Estimates for ideal, clean interfaces

cementite-type Cr$_3$C(011) on top of trigonal Ti$_2$O(0001) was studied in ML-estimated r2SCAN+rVV10, where its ideal work of separation (W$_{sep}$) equals 5.46 J/m^2.

hexagonal V$_2$AlC(0001) on top of β-WP$_2$(010) was studied in ML-estimated r2SCAN+rVV10, where its ideal work of separation (W$_{sep}$) equals 3.85 J/m^2.

Within ML-estimated r2SCAN+rVV10, cubic LuMg(110) on top of marcasite-type NiSb$_2$(010) is found to have an ideal work of separation (W$_{sep}$) of 2.48 J/m^2.

Within ML-estimated r2SCAN+rVV10, hexagonal Ti$_2$GaC(0001) on top of orthorhombic V$_3$B$_4$(112) is found to have an ideal work of separation (W$_{sep}$) of 5.08 J/m^2.

Within ML-estimated r2SCAN+rVV10, cubic ZnSe(110) on top of cubic GaN(110) is found to have an ideal work of separation (W$_{sep}$) of 0.79 J/m^2.

hexagonal Zr(10$\bar{1}$1) on top of tetragonal TiAl(101) was studied in ML-estimated r2SCAN+rVV10, where its ideal work of separation (W$_{sep}$) equals 3.48 J/m^2.

cubic LaNi$_2$(111) on top of C15 YRh$_2$(111) was studied in ML-estimated r2SCAN+rVV10, where its ideal work of separation (W$_{sep}$) equals 3.94 J/m^2.

Within ML-estimated r2SCAN+rVV10, tetragonal CoPt(101) on top of cubic YIr$_2$(111) is found to have an ideal work of separation (W$_{sep}$) of 3.7 J/m^2.

hexagonal Co(0001) on top of rhombohedral RbTbSe$_2$(0001) was studied in ML-estimated r2SCAN+rVV10 (remark: this method failed a lab check: work of separation), where its ideal work of separation (W$_{sep}$) equals 0.46 J/m^2.

orthorhombic V$_6$Si$_5$(010) on top of hexagonal Ti(10$\bar{1}$0) was studied in ML-estimated r2SCAN+rVV10, where its ideal work of separation (W$_{sep}$) equals 4.81 J/m^2.

Within ML-estimated r2SCAN+rVV10, bcc Nb(110) on top of tetragonal PbF$_4$(001) (remark: this method failed a lab check: work of separation) is found to have an ideal work of separation (W$_{sep}$) of 7.23 J/m^2.

orthorhombic Pt$_2$Ge$_3$(100) on top of rhombohedral InSe(0001) was studied in ML-estimated r2SCAN+rVV10 (remark: this method failed a lab check: work of separation), where its ideal work of separation (W$_{sep}$) equals 0.77 J/m^2.

Within ML-estimated r2SCAN+rVV10, monoclinic Co$_2$Al$_9$(001) on top of MoSi2-type TaNi$_2$(001) is found to have an ideal work of separation (W$_{sep}$) of 4.5 J/m^2.

Within ML-estimated r2SCAN+rVV10, the Ce(111)–VB(101) interface (remark: this method has passed no lab check, and failed one on pairs that react) is found to have a separation work of 3.43 J/m^2.

Within ML-estimated r2SCAN+rVV10, cubic VH$_2$(111) on top of orthorhombic Pd$_3$Te$_2$(110) is found to have an ideal work of separation (W$_{sep}$) of 1.67 J/m^2.

hexagonal Cr$_2$AlC(0001) on top of CrB-type TaB(010) was studied in ML-estimated r2SCAN+rVV10, where its ideal work of separation (W$_{sep}$) equals 6.1 J/m^2.